Estimates, from a fitted model

For each compound: ML-estimated Debye θ [kelvins]; ML-estimated heat of formation [eV atom⁻¹]
intermetallic YAl9Co3: 558, -0.46
Mo5P1.48B1.52: 475, -0.43
Ca3Co0.18Ir1.82O6: 344, -2.2
In0.3Nb0.95Ta0.05S2: 291, -1.2
intermetallic ZrAl13 (space group #226): 453, -0.17
Sc2NiAu: 301, -0.64
intermetallic Nb3Cu4Bi4: 200, -0.04
intermetallic YbSn4: 192, -0.40
Mg3Ba9BN9: 227, -0.8
CeNiN2 (cerium nickel nitride): 433, -1.1
CeVAs3 (cerium vanadium arsenide) (space group #57): 277, -0.9
La0.94Sm0.06Ru2Si2 (lanthanum samarium ruthenium silicide): 335, -0.9
intermetallic InSr: 189, -0.50
As4Ca9Eu4P6Si: 290, -1.3
intermetallic NbAlPd2: 216, -0.58
Cr1.1616Al0.0484Te2 (chromium aluminum telluride): 198, -0.38
LuPd4As2 (lutetium palladium arsenide): 218, -0.75
Ti4Ru2Te8 (titanium ruthenium telluride): 210, -0.70
intermetallic SrBi2Pt2: 141, -0.62
Te0.8S0.2 (space group #194): 151, 0.00
LuGaNi3: 298, -0.54
intermetallic Ta0.98Sc0.02Al3: 525, -0.32
Pd2.752Au0.266Ca0.114Zn0.868: 283, -0.40
C6N: 818, 0.15
TlCo2O2: 230, -0.9
CuIr2Te3.81S0.19 (space group #164): 158, -0.28
Fe2SnP (iron tin phosphide): 352, -0.28
Ge5AsPd: 295, -0.14
Na5BiMnI2O5: 235, -1.6
BaSnP (barium tin phosphide): 219, -0.9
CeMoGe3 (cerium molybdenum germanide): 264, -0.57
SrP12Os4: 504, -0.60